melt-quenched amorphous Fe-Si-P (25 at.% Si and 22 at.% P, balance Fe); ML-r2SCAN (remark: a learned potential made the glass); density 6.1 g cm⁻³
a-Co-W-Hf (46 at.% W and 7 at.% Hf, balance Co); ML-r2SCAN (remark: a learned potential made the glass); density 15.1 g cm⁻³
melt-quenched amorphous gallium tin zinc oxide (Sn/(Ga+Sn+Zn) = 0.4, Zn/(Ga+Sn+Zn) = 0.18); ML-r2SCAN+rVV10 (remark: a learned potential made the glass); density 6.0 g cm⁻³
melt-quenched amorphous Te-Ta (18 at.% Ta, balance Te); ML-r2SCAN+rVV10 (remark: a learned potential made the glass); density 6.3 g cm⁻³
a-Fe-P-W-Ta (29 at.% P, 8 at.% W and 8 at.% Ta, balance Fe); ML-r2SCAN (remark: a learned potential made the glass); density 9.1 g cm⁻³
melt-quenched amorphous Se-Ge-As-Sb (17 at.% Ge, 14 at.% As and 6 at.% Sb, balance Se); ML-r2SCAN+rVV10 (remark: a learned potential made the glass); density 4.4 g cm⁻³
a-Mo-Ti-Si (12 at.% Ti and 5 at.% Si, balance Mo); ML-r2SCAN (remark: a learned potential made the glass); density 9.0 g cm⁻³
melt-quenched amorphous hafnium niobium oxide (Nb/(Hf+Nb) = 0.41); ML-r2SCAN+rVV10 (remark: a learned potential made the glass); density 7.2 g cm⁻³
melt-quenched amorphous Se-Ag-Ga (13 at.% Ag and 10 at.% Ga, balance Se); ML-r2SCAN+rVV10 (remark: a learned potential made the glass); density 5.1 g cm⁻³
melt-quenched amorphous SiNaON (26.4 at.% Si, 18.4 at.% Na, 41.4 at.% O and 13.8 at.% N); ML-r2SCAN+rVV10 (remark: a learned potential made the glass); density 2.6 g cm⁻³
amorphous Ba38Hf37Zr14Si11 oxynitride with 22% N; ML-r2SCAN+rVV10 (remark: a learned potential made the glass); density 6.4 g cm⁻³
melt-quenched amorphous titanium bismuth tungsten oxide (Ti0.82Bi0.13W0.05O1.985); ML-r2SCAN+rVV10 (remark: a learned potential made the glass); density 4.9 g cm⁻³
melt-quenched amorphous N-B-Zr-Co (24 at.% B, 14 at.% Zr and 9 at.% Co, balance N); ML-r2SCAN (remark: a learned potential made the glass); density 4.5 g cm⁻³
a-Co-Ga-B (12 at.% Ga and 9 at.% B, balance Co); ML-r2SCAN (remark: a learned potential made the glass); density 8.6 g cm⁻³
melt-quenched amorphous yttrium zirconium lead oxide (Zr/(Y+Zr+Pb) = 0.27, Pb/(Y+Zr+Pb) = 0.13); ML-r2SCAN+rVV10 (remark: a learned potential made the glass); density 5.7 g cm⁻³
melt-quenched amorphous yttrium titanium hafnium oxide (Ti/(Y+Ti+Hf) = 0.25, Hf/(Y+Ti+Hf) = 0.07); ML-r2SCAN+rVV10 (remark: a learned potential made the glass); density 5.3 g cm⁻³
amorphous Ge11Te59Se30; ML-r2SCAN+rVV10 (remark: a learned potential made the glass); density 5.2 g cm⁻³
a-Co-Si-Fe-Al (22 at.% Si, 21 at.% Fe and 20 at.% Al, balance Co); ML-r2SCAN (remark: a learned potential made the glass); density 6.4 g cm⁻³
melt-quenched amorphous AlON (48.5 at.% Al, 8.7 at.% O and 42.7 at.% N); ML-r2SCAN+rVV10 (remark: a learned potential made the glass); density 3.1 g cm⁻³
a-Bi-Ge-Ag-Ga (33 at.% Ge, 14 at.% Ag and 12 at.% Ga, balance Bi); ML-r2SCAN+rVV10 (remark: a learned potential made the glass); density 7.4 g cm⁻³
a-Ni-W-P-Ta (23 at.% W, 21 at.% P and 17 at.% Ta, balance Ni); ML-r2SCAN (remark: a learned potential made the glass); density 12.8 g cm⁻³
amorphous Zn63Pb37 oxide; ML-r2SCAN+rVV10 (remark: a learned potential made the glass); density 7.0 g cm⁻³
melt-quenched amorphous B-Fe-Hf (43 at.% Fe and 11 at.% Hf, balance B); ML-r2SCAN (remark: a learned potential made the glass); density 8.3 g cm⁻³
amorphous Si79Mg21 oxynitride with 18% N; ML-r2SCAN+rVV10 (remark: a learned potential made the glass); density 2.6 g cm⁻³